Neural-network predictions for real and hypothetical materials (not calculations):

ML-PBEsol + spin-orbit coupling run on CrCuSb [No. 216] finished: resistivity at 300 K = 25.1 μΩ cm
ML-r²SCAN run on CuLaF5 [No. 15] finished: hole mass = 12.9 m_e
ML-r2SCAN+rVV10 with HSE06 band edges run on hexagonal C (0001)/BeTe (110) Schottky contact (remark: this method failed a lab check) finished: electron barrier = 1.29 eV
ML-r2SCAN with HSE06's shift run on Ga2O3-MgO glass (molar ratio 66.7:33.3) (remark: a learned potential made the glass; this method failed a lab check) finished: predicted Tauc gap = 3.43 eV
ML-r²SCAN run on La2O3-TiO2 glass (molar ratio 35.1:64.9) (remark: a learned potential made the glass) finished: static dielectric constant = 24.3
ML-r2SCAN with HSE06's shift run on amorphous Si14Se73S13 (remark: a learned potential made the glass; this method failed a lab check) finished: predicted Tauc gap = 1.66 eV
ML-r2SCAN+rVV10 run on Cmcm VB(001) on I4/mmm WSi2(001) (remark: this method failed a lab check) finished: work of separation = 4.50 J/m²
ML-r2SCAN+rVV10 run on MoRb2O4(010) [No. 12] finished: surface energy = 0.35 J/m²